Estimates, from a fitted model

Table. ML-estimated thermal conductivity λ [W/(m K)].
Ba2Ge0.43Si0.57: 0.53
NaCaAs: 2.60
Li2EuGeO4: 3.46
DyFSe: 3.73
As0.1Sb0.9Se: 0.72
La3Fe5S12: 2.45
cesium scandium oxide (CsScO2): 2.36
cubic mercury selenide (HgSe2) [Pa-3, #205]: 0.98
CuFeO: 10.2
monoclinic CuBi2 intermetallic [P21/c, #14]: 19.9
monoclinic H2OsS3 [C2/m, #12]: 4.97
tin lead sulfide (Sn0.19Pb0.81S): 0.70
calcium arsenide (CaAs2): 2.04
TlNiBi intermetallic: 13.3
Y3IO8: 2.71
Eu2HN: 3.03